Machine-learned estimates follow: all values approximate what the named method would give, and none is a calculation or measurement. Some random noise has been added.

Density functional theory with ML-HSE puts the complex binding energy (> 0 is attractive) for neutral defects for Ga on Si's site next to Ni on Si's site in diamond cubic Si (Fd-3m) at 0.1 eV.
At the ML-HSE level, the pair binding energy (neutral defects, isolated defects minus complex) for a substitutional magnesium impurity paired with a substitutional tungsten impurity in elemental silicon is about 1.46 eV.
The pair binding energy for neutral pair from neutral constituents (positive if bound) that ML-HSE assigns to the W_i-Cl_Si associate in silicon-I is 2.4 eV.
For the B–Al complex (B_Ge–Al_Ge) in zinc-blende SiGe (an ordered alloy), the ML-HSE pairing energy (energy cost of separating the pair) for neutral defects is 0.1 eV.
For the defect in Si-I made by adding the O_i defect to a vacant site bordered by four As in substitutional positions, the trapping energy (energy released when the neutral cluster binds one more neutral interstitial) expected from ML-HSE is about 0.54 eV.
Checked the ML-HSE E_bind (positive if bound) for neutral defects for Mn on Ge's site next to Sc on Ge's site in zinc-blende SiGe (F-43m, an ordered alloy) and got 0.7 eV.
At the ML-HSE level, the binding energy Eb (energy cost of separating the pair) for neutral pair from neutral constituents for a pair made of Cd on a lattice site and Al on a lattice site in α-Ge is 0.25 eV.
Question: For the (Ruᵢ + Nᵢ) complex in diamond-cubic germanium (Fd-3m), what is the binding energy (energy cost of separating the pair) for neutral defects in ML-HSE? Answer: 2.2 eV.
Going by ML-HSE, the pairing energy (isolated defects minus complex) for neutral pair from neutral constituents for interstitial C next to interstitial Cr in diamond cubic Si (Fd-3m) should be about 1.6 eV.
Using ML-HSE, we find that the binding energy of the added interstitial for a single Hf interstitial held at the vacancy-dopant cluster Te4V in Ge (remark: all defects neutral) is 1.3 eV.
The short answer is that the ML-HSE Eb for neutral defects (> 0 is attractive) for a phosphorus-on-germanium substitution next to an interstitial sulfur atom in zinc-blende SiGe (F-43m, chemically ordered alloy) is about 0.9 eV.
Density functional theory with ML-HSE puts the pair binding energy (energy released on pairing) for neutral pair from neutral constituents for Hf at a substitutional site neighboring Te at a substitutional site in diamond-cubic Ge at about 1.0 eV.
The entry for the complex formed when the Ni_i defect joins the InV complex in Si records the ML-HSE neutral-interstitial binding energy as about 2.4 eV.
At the ML-HSE level, the trapping energy (energy released when the neutral cluster binds one more neutral interstitial) for the complex formed when Cr at an interstitial site joins a vacancy with one Bi on neighbouring lattice sites in diamond cubic Si (Fd-3m) is about 2.1 eV.
